ML-r2SCAN+U predicts that CaLi14Se8 [Pban] has an estimated band gap of 3.38 eV.
ML-r2SCAN with hybrid band edges gives amorphous Hf₀.₆Mg₀.₄O₁.₆/1L MoTe₂ (remark: a learned potential made the glass; this method failed a lab check) an electron barrier of 2.35 eV.
ML-r2SCAN+rVV10 with HSE06 band edges predicts that GaF₃(112̄0) contacted by VRh₃(100) (remark: this method failed a lab check) has an electron barrier of 1.77 eV.
ML-r2SCAN+rVV10 predicts that MnS [P63mc] (remark: without LO-TO splitting) has a top optical phonon of 310 cm-1.